All results below come from a machine-learned surrogate that estimates what the named method would give; none is a calculation or measurement. Some random noise has been added.

With ML-predicted HSE06, the total vacancy-dopant binding energy for the vacancy-centred C3InV cluster in Ge (Fd-3m) (remark: all defects neutral) is 0.73 eV.
Our ML-predicted HSE06 estimate of the pairwise binding energy for the first-neighbour pair formed by one Ti atom in an interstitial position and a single Si atom replacing Ge in Ge (Fd-3m) (remark: all defects neutral) is 0.5 eV.
The ML-predicted HSE06 result for the interstitial binding energy (relative to the existing neutral cluster and a distant neutral interstitial, positive if bound) of the complex formed when an interstitial Ti atom joins a vacancy whose nearest neighbours include four Sb in germanium is about 1.7 eV.
Entry for the nearest-neighbour configuration of a substitutional Ag atom and an interstitial Na atom in Ge (Fd-3m): ML-predicted HSE06 binding energy (drop in energy from two distant neutral defects to one neutral pair) = about 1.4 eV.
Property: association energy (energy released on pairing, with all species neutral); system: B on the Ge sublattice and F substituting for Ge side by side in germanium; ML-predicted HSE06 value: about 0.44 eV.
Applied to the defect in Ge (Fd-3m) made by adding one F atom in an interstitial position to a single Sb4V defect (remark: all defects neutral), ML-predicted HSE06 gives the interstitial trapping energy as 1.6 eV.
